| compound | symmetry | theory | reflectance at a wavelength of 450 nm [%] |
|---|---|---|---|
| Tb2MgGe2 (terbium magnesium germanide) | I4/mmm, No. 139 | ML-r²SCAN | 46.6 |
| Ag4SnSb (silver tin antimonide) | P4mm, No. 99 | ML-r²SCAN | 60.9 |
| Al3Ru4Rh2W3 | Cmc21 | ML-r²SCAN | 56.0 |
| Tb-Pd-In compound Tb5Pd2In4 | Pbam, No. 55 | ML-r²SCAN | 50.0 |
| MgPd2Sb2 | Pmmn | ML-r²SCAN | 43.5 |
| Sc2Ti3Mn4Ru2W | Pm, No. 6 | ML-r²SCAN | 53.3 |
| TiRhPtIn | I-4m2 | ML-r²SCAN | 55.5 |
| Ni2Bi6As (nickel bismuth arsenide) | P31c, No. 159 | ML-r²SCAN+rVV10 | 66.3 |
| Ru-Zn compound Ru2Zn3 | P4/m, No. 83 | ML-r²SCAN | 55.5 |
| Sn4Mg3Ir2 | C2/m | ML-r²SCAN | 50.8 |
| La2HfPd4Ge3 | P-4m2 | ML-r²SCAN | 42.7 |
| Ba2PrMnTl2In4Sn3 | P4mm | ML-r²SCAN | 59.0 |
| SbGa6C3 | P1, No. 1 | ML-r²SCAN | 45.5 |
| Cs-Ir-Sn compound CsIrSn | Pnma, No. 62 | ML-r²SCAN | 37.3 |
| Ag-In-Ga compound Ag8In2Ga | C2/m, No. 12 | ML-r²SCAN | 70.2 |
| Ca-Pd-Ga compound Ca2PdGa6 | P-3m1, No. 164 | ML-r²SCAN | 59.2 |